Machine-learning estimates for real and hypothetical materials:

SrMgCuGe2 in I-4m2, Cu–Mg antisite pair, charge: 0 / ML-r²SCAN / formation energy of a close antisite pair: 0.23 eV
C2H5KN3O4VS in P-1, N–O antisite pair, charge: 0 / ML-r²SCAN+rVV10 / formation energy of a close antisite pair: 0.80 eV
Al8As7N in F-43m, As–Al antisite pair, charge: 0 / ML-r²SCAN / formation energy of a close antisite pair: 3.07 eV
MgV2S4 in C2/m, Mg and V on each other's sites, charge: 0 / ML-r²SCAN / formation energy of a close antisite pair: 0.71 eV
Cu2Al5 in C2/c, Cu and Al on each other's sites, charge: 0 / ML-r²SCAN / formation energy of a close antisite pair: 0.55 eV
Hf3Sb2Ga3 in P6_3/mcm, Sb–Hf antisite pair, charge: 0 / ML-r²SCAN / formation energy of a close antisite pair: 2.33 eV
magnesium wolframate in P-1, Mg–W antisite pair, charge: 0 / ML-r²SCAN / formation energy of a close antisite pair: 4.72 eV
CuAgGa in P4/nmm, Ag–Ga antisite pair, charge: 0 / ML-r²SCAN / formation energy of a close antisite pair: 0.23 eV
Ti3C in P6_3/mcm, C–Ti antisite pair, charge: 0 / ML-r²SCAN / formation energy of a close antisite pair: 7.99 eV
BaCa2O3 in P1, O–Ca antisite pair, charge: 0 / ML-r²SCAN+U / formation energy of a close antisite pair: 6.55 eV
MgGa2SiN4 in I-42m, Ga–Mg antisite pair, charge: 0 / ML-r²SCAN / formation energy of a close antisite pair: 0.45 eV
Ba3LaZn2O8 in Amm2, La–Ba antisite pair, charge: 0 / ML-r²SCAN / formation energy of a close antisite pair: -0.20 eV